Rb2Cu2TiTe4 (P42/mcm) by ML-HSE06 → predicted bandgap 1.6 eV